Values estimated by a neural network:

Q: What does ML-DFT-r2SCAN give for the (10-17) Sc3Au2Sn surface (space group R3)?
A: The surface energy σ is 1.21 J/m².

Q: What does ML-r2SCAN with HSE06 band edges give for Ta on Al's site in Bi3Al5O12 (space group Ia-3d) (in the growth that favours it most) (remark: further charges may be stable)?
A: The formation energy with the Fermi level at midgap is 1.81 eV.

Task: estimate the ML-DFT-r2SCAN result for BaCaLuHO3 (space group Pnma).
Answer: predicted VBM–CBM gap 3.75 eV

Q: What does ML-r2SCAN+rVV10 give for triclinic CaGe2O5(010) on a cubic SrO(100) substrate (remark: this method failed a lab check)?
A: The work of separation is 0.88 J/m².

Q: What does ML-DFT-PBEsol give for LaNd3Y4Se8 (space group P4/mmm)?
A: The bulk resistivity at room temperature is 26.6 μΩ cm.

Task: estimate the ML-DFT-r2SCAN result for Sc2Ti2AlS8 (space group P3c1).
Answer: bulk modulus B0 44.3 GPa

Q: What does an ML model of a learned potential give for Al–Ti–Si–Ta–O glass (13.7 at.% Al, 11.9 at.% Ti, 6 at.% Si, 3.5 at.% Ta and 65 at.% O)?
A: The mass density is 3.76 g/cm³.

Q: What does ML-r2SCAN+U give for PaIO6 (space group R-3)?
A: The shear elastic modulus is 61 GPa.

Q: What does ML-DFT-r2SCAN give for Si–Mg–O–N glass (33.1 at.% Si, 7.8 at.% Mg, 29.6 at.% O and 29.6 at.% N) (remark: a learned potential made the glass)?
A: The ε(0) is 7.6.

Task: estimate the ML-r2SCAN+rVV10 with HSE06 band edges result for interstitial In in GaIn2Sb3 (space group Cc) (remark: further charges may be stable).
Answer: transition level ε(0/+1) measured from the VBM 0.46 eV

Q: What does ML-DFT-HSE06 give for Zn2CuTeO6 (space group C2/c)?
A: The predicted VBM–CBM gap is 3.26 eV.

Task: estimate the ML-r2SCAN+rVV10 result for cubic CeO2(111) on a rhombohedral GeTe(11-20) substrate (remark: this method failed a lab check).
Answer: work of separation 0.61 J/m²

Task: estimate the ML-DFT-HSE06 result for lead orthovanadate (space group C2).
Answer: predicted VBM–CBM gap 3.98 eV

Q: What does ML-r2SCAN+rVV10 give for Mn2Cu2SnTe8PbW (space group P1)?
A: The bulk modulus B0 is 29.7 GPa.

Task: estimate the ML-DFT-r2SCAN result for Sc2Pd8Te (space group P4/mmm).
Answer: bulk resistivity at room temperature 20.5 μΩ cm

Task: estimate the ML-HSE06 + spin-orbit coupling result for the junction between In0.25Ga0.75P and Ge0.875Sn0.125, pseudomorphic on GaAs(001) (remark: this method failed a lab check).
Answer: CBO (second layer relative to the first layer) -0.34 eV

Task: estimate the ML-r2SCAN with hybrid band edges result for the interface between a-Zr0.9P0.1O2.05 and 4H-SiC (remark: a learned potential made the glass; this method failed a lab check).
Answer: electron injection barrier 0.58 eV

Task: estimate the ML-r2SCAN+rVV10 result for a neutral arsenic vacancy defect in arsenic oxytrifluoride (space group P21/c) (As-rich).
Answer: ΔEf 10.11 eV

Q: What does ML-r2SCAN+rVV10 with HSE06 band edges give for an AgMg(110) coating on NaF(110)?
A: The φBn is 2.00 eV.

Task: estimate the ML-DFT-r2SCAN result for the Ru3Rh–a-SiO2 interface (remark: a learned potential made the glass; this method failed a lab check).
Answer: gate electrode EWF 4.45 eV

Q: What does ML-r2SCAN+rVV10 give for bilayer HfTeSe (remark: this method failed a lab check)?
A: The work of separation is 0.287 J/m².

Q: What does ML-DFT-r2SCAN give for Sc–Si–O glass (20.2 at.% Sc, 16.5 at.% Si and 63.3 at.% O) (remark: a learned potential made the glass)?
A: The formation energy per atom (ΔEf) is -3.31 eV per atom.

Q: What does ML-DFT-HSE06 give for SiPO4 (space group P-1)?
A: The predicted VBM–CBM gap is 6.70 eV.

Q: What does ML-r2SCAN+rVV10 give for OsCu6N4H8Cl4 (space group P-1)?
A: The hole effective mass is 4.9 m_e.

Q: What does ML-DFT-r2SCAN give for HgCe15C16 (space group R-3m)?
A: The predicted VBM–CBM gap is 0.00 eV.

Task: estimate the ML-DFT-r2SCAN result for Yb2Nd4Hg15 (space group Cmmm).
Answer: shear elastic modulus 18.0 GPa

Q: What does ML-DD-r2SCANH with spin-orbit coupling give for Ca4TeSe3 (space group R3m)?
A: The predicted VBM–CBM gap is 4.15 eV.

Task: estimate the ML-BEEF-vdW result for Ir3Si (space group I4/mmm).
Answer: predicted VBM–CBM gap 0.00 eV

Q: What does ML-r2SCAN+rVV10 give for TaC(100)/monolayer MoS2?
A: The unrelaxed work of adhesion is 0.79 J/m².

Task: estimate the ML-DFT-HSE06 result for strontium pyroantimonate (space group Cmc21) (remark: without LO-TO splitting).
Answer: top zone-centre optical mode 820 1/cm

Task: estimate the ML model of a dielectric-dependent hybrid + spin-orbit coupling result for La0.5Y0.5Ga0.5Lu0.5O3/KTa0.5Sb0.5O3 on BaTiO3(001) (remark: this method failed a lab check).
Answer: CBO (second layer relative to the first layer) -2.10 eV

Q: What does ML-DFT-HSE06 give for a phosphorus substitutional on oxygen in indium titanate (space group Pnma) (remark: further charges may be stable)?
A: The transition level ε(0/+1) measured from the VBM is 2.95 eV.